Predictions of a model fitted to DFT for real and hypothetical materials

La0.5Y0.5Al0.5Sc0.5O3/CaSnO3 on K0.5Ag0.5TaO3(001) by an ML model of a dielectric-dependent hybrid with spin–orbit coupling (remark: this method failed a lab check) -> valence band offset ΔEv (positive if lower in the second layer) 0.8 eV
β-Al1.25In0.5Ga0.25O3/β-AlIn0.5Ga0.5O3 interface, strained to β-Al1.5Ga0.5O3 (−201) by an ML model of a dielectric-dependent hybrid with spin–orbit coupling (remark: this method failed a lab check) -> valence band offset ΔEv (positive if lower in the second layer) -0.1 eV
SrTiO3/PbSn0.25Ti0.75O3 on AgTa0.25Sb0.75O3(001) by an ML model of a dielectric-dependent hybrid with spin–orbit coupling (remark: this method failed a lab check) -> valence band offset ΔEv (positive if lower in the second layer) -0.8 eV
β-Al1.25In0.25Ga0.5O3/β-Al1.5In0.25Ga0.25O3 interface, strained to β-Al1.25In0.25Ga0.5O3 (001) by an ML model of a dielectric-dependent hybrid with spin–orbit coupling (remark: this method failed a lab check) -> valence band offset ΔEv (positive if lower in the second layer) 0.1 eV
La0.5Y0.5ScO3/CaSnO3 interface, strained to LaAl0.75In0.25O3 (001) by an ML model of a dielectric-dependent hybrid with spin–orbit coupling (remark: this method failed a lab check) -> valence band offset ΔEv (positive if lower in the second layer) 0.9 eV
BaTiO3/SrZr0.75Ti0.25O3 interface, strained to Ca0.5Pb0.5Zr0.5Ge0.5O3 (001) by an ML model of a dielectric-dependent hybrid with spin–orbit coupling (remark: this method failed a lab check) -> valence band offset ΔEv (positive if lower in the second layer) 0.7 eV
SrZrO3/Ba0.5Pb0.5TiO3 interface, strained to PbSnO3 (001) by an ML model of a dielectric-dependent hybrid with spin–orbit coupling (remark: this method failed a lab check) -> valence band offset ΔEv (positive if lower in the second layer) -1.3 eV
PbZr0.25Sn0.75O3/BiGaO3 on BaSnO3(001) by an ML model of a dielectric-dependent hybrid with spin–orbit coupling (remark: this method failed a lab check) -> valence band offset ΔEv (positive if lower in the second layer) -0.2 eV
La0.5Bi0.5ScO3/CaHfO3 interface, strained to AgNbO3 (001) by an ML model of a dielectric-dependent hybrid with spin–orbit coupling (remark: this method failed a lab check) -> valence band offset ΔEv (positive if lower in the second layer) 1.2 eV
Sr0.5Pb0.5SnO3/Ba0.5Pb0.5SnO3 interface, strained to Ba0.5Pb0.5SnO3 (001) by an ML model of a dielectric-dependent hybrid with spin–orbit coupling (remark: this method failed a lab check) -> valence band offset ΔEv (positive if lower in the second layer) 0.4 eV
KTa0.75Sb0.25O3/Ba0.5Pb0.5HfO3 interface, strained to PrScO3 (001) by an ML model of a dielectric-dependent hybrid with spin–orbit coupling (remark: this method failed a lab check) -> valence band offset ΔEv (positive if lower in the second layer) -0.9 eV
β-Al1.25In0.5Ga0.25O3/β-(Al0.25Ga0.75)2O3 interface, strained to β-Al0.25Ga1.75O3 (−201) by an ML model of a dielectric-dependent hybrid with spin–orbit coupling (remark: this method failed a lab check) -> valence band offset ΔEv (positive if lower in the second layer) 0.2 eV
β-Al0.25In0.25Ga1.5O3/β-Al1.5In0.25Ga0.25O3 interface, strained to β-In0.5Ga1.5O3 (010) by an ML model of a dielectric-dependent hybrid with spin–orbit coupling (remark: this method failed a lab check) -> valence band offset ΔEv (positive if lower in the second layer) 0.2 eV
KNbO3/LaInO3 interface, strained to Sr0.5Pb0.5HfO3 (001) by an ML model of a dielectric-dependent hybrid with spin–orbit coupling (remark: this method failed a lab check) -> valence band offset ΔEv (positive if lower in the second layer) 0.2 eV
Sr0.5Pb0.5HfO3/SrZr0.5Ti0.5O3 interface, strained to K0.5Ag0.5NbO3 (001) by an ML model of a dielectric-dependent hybrid with spin–orbit coupling (remark: this method failed a lab check) -> valence band offset ΔEv (positive if lower in the second layer) 1.0 eV
β-AlIn0.25Ga0.75O3/β-(Al0.75In0.25)2O3 interface, strained to β-Ga2O3 (−201) by an ML model of a dielectric-dependent hybrid with spin–orbit coupling (remark: this method failed a lab check) -> valence band offset ΔEv (positive if lower in the second layer) 0.0 eV
β-(Al0.75Ga0.25)2O3/β-(Al0.625Ga0.375)2O3 interface, strained to β-Al0.25In0.25Ga1.5O3 (010) by an ML model of a dielectric-dependent hybrid with spin–orbit coupling (remark: this method failed a lab check) -> valence band offset ΔEv (positive if lower in the second layer) -0.1 eV
β-(Al0.75In0.25)2O3/β-Al1.25In0.5Ga0.25O3 interface, strained to β-In0.25Ga1.75O3 (010) by an ML model of a dielectric-dependent hybrid with spin–orbit coupling (remark: this method failed a lab check) -> valence band offset ΔEv (positive if lower in the second layer) -0.1 eV
BaHf0.75Ti0.25O3/SrSnO3 interface, strained to PbSnO3 (001) by an ML model of a dielectric-dependent hybrid with spin–orbit coupling (remark: this method failed a lab check) -> valence band offset ΔEv (positive if lower in the second layer) 0.4 eV
PbTiO3/Na0.5Ag0.5TaO3 interface, strained to BaTiO3 (001) by an ML model of a dielectric-dependent hybrid with spin–orbit coupling (remark: this method failed a lab check) -> valence band offset ΔEv (positive if lower in the second layer) 0.8 eV
PbTiO3/BaZrO3 interface, strained to CaHfO3 (001) by an ML model of a dielectric-dependent hybrid with spin–orbit coupling (remark: this method failed a lab check) -> valence band offset ΔEv (positive if lower in the second layer) 1.4 eV
Ba0.5Sr0.5TiO3/LaGa0.5Y0.5O3 interface, strained to Ba0.5Pb0.5SnO3 (001) by an ML model of a dielectric-dependent hybrid with spin–orbit coupling (remark: this method failed a lab check) -> valence band offset ΔEv (positive if lower in the second layer) 0.5 eV
β-Al0.25In0.5Ga1.25O3/β-(Al0.375Ga0.625)2O3 interface, strained to β-In0.25Ga1.75O3 (010) by an ML model of a dielectric-dependent hybrid with spin–orbit coupling (remark: this method failed a lab check) -> valence band offset ΔEv (positive if lower in the second layer) 0.1 eV
β-(Al0.25Ga0.75)2O3/β-Al0.75In0.5Ga0.75O3 interface, strained to β-AlGaO3 (001) by an ML model of a dielectric-dependent hybrid with spin–orbit coupling (remark: this method failed a lab check) -> valence band offset ΔEv (positive if lower in the second layer) -0.2 eV
β-Ga2O3/β-Al0.75In0.5Ga0.75O3 interface, strained to β-AlGaO3 (010) by an ML model of a dielectric-dependent hybrid with spin–orbit coupling (remark: this method failed a lab check) -> valence band offset ΔEv (positive if lower in the second layer) -0.1 eV
PbZrO3/YSc0.75Lu0.25O3 interface, strained to Ba0.5Pb0.5Zr0.25Sn0.75O3 (001) by an ML model of a dielectric-dependent hybrid with spin–orbit coupling (remark: this method failed a lab check) -> valence band offset ΔEv (positive if lower in the second layer) 0.5 eV
PbZr0.5Ti0.5O3/K0.5Na0.5NbO3 on LaAl0.25Sc0.75O3(001) by an ML model of a dielectric-dependent hybrid with spin–orbit coupling (remark: this method failed a lab check) -> valence band offset ΔEv (positive if lower in the second layer) 0.8 eV
β-Al0.75In0.25GaO3/β-Al0.5Ga1.5O3 on β-Al0.75In0.5Ga0.75O3(010) by an ML model of a dielectric-dependent hybrid with spin–orbit coupling (remark: this method failed a lab check) -> valence band offset ΔEv (positive if lower in the second layer) -0.1 eV
PbTiO3/La0.5Y0.5AlO3 interface, strained to SrTiO3 (001) by an ML model of a dielectric-dependent hybrid with spin–orbit coupling (remark: this method failed a lab check) -> valence band offset ΔEv (positive if lower in the second layer) 1.3 eV
β-(Al0.625Ga0.375)2O3/β-Al0.25In0.5Ga1.25O3 interface, strained to β-In0.25Ga1.75O3 (−201) by an ML model of a dielectric-dependent hybrid with spin–orbit coupling (remark: this method failed a lab check) -> valence band offset ΔEv (positive if lower in the second layer) -0.5 eV
Ca0.5Pb0.5Zr0.25Hf0.75O3/Ba0.5Pb0.5ZrO3 on La0.5Bi0.5Sc0.5Lu0.5O3(001) by an ML model of a dielectric-dependent hybrid with spin–orbit coupling (remark: this method failed a lab check) -> valence band offset ΔEv (positive if lower in the second layer) 0.4 eV
β-Al0.25In0.5Ga1.25O3/β-(Al0.75Ga0.25)2O3 interface, strained to β-Al1.5In0.25Ga0.25O3 (001) by an ML model of a dielectric-dependent hybrid with spin–orbit coupling (remark: this method failed a lab check) -> valence band offset ΔEv (positive if lower in the second layer) 0.6 eV